Estimated by a model fitted to DFT

{"compound": "monoclinic HfO2", "space_group": "P21/c", "system": "Al on Hf's site next to Fe on Hf's site", "method": "ML-predicted DFT-HSE06", "remark": "shallow levels aren't counted", "transition level above valence band (0/-1) [eV]": 1.14}
{"compound": "sapphire (aluminum(III) oxide)", "system": "carbon-tellurium pair (C_O–Te_O)", "method": "ML-DFT-HSE06", "remark": "shallow levels aren't counted", "transition level above valence band (0/-1) [eV]": 4.8}
{"compound": "3C-carborundum", "space_group": "F-43m, no. 216", "system": "sulfur-sulfur pair (S_C–S_C)", "method": "estimated DFT-HSE06", "remark": "shallow levels aren't counted", "transition level above valence band (+3/+2) [eV]": 1.8}